According to ML-r2SCAN+rVV10, monolayer BiOI supported on Rh(110) has a unrelaxed work of separation of 1.05 J/m².
According to ML-r2SCAN+rVV10, ordered PdSn0.5Ge0.5Se (R3m, #160) has a bulk modulus of 84 GPa.
According to ML-r2SCAN+U and HSE06, Be8Cd4O15 (P42/mnm) has a static permittivity of 8.2.
At the ML-r2SCAN+rVV10 level, Pb(001)/N-terminated TaN(10−12) (tungsten carbide structure) (remark: this method failed a lab check) shows a work of separation of 0.86 J/m².